Learned estimates of DFT results (not simulated directly).

Li2 Mg2 Te3 [Cmcm, #63], (131) face / ML-r2SCAN / surface energy σ: 0.3 J/m²
junction between Cd0.3125Mg0.6875S0.8125Se0.1875 and AlAs, strained to Si0.5Ge0.5 (001) / ML-HSE06 + spin-orbit coupling (remark: this method failed a lab check) / Ec(AlAs) - Ec(Cd0.3125Mg0.6875S0.8125Se0.1875): 0.2 eV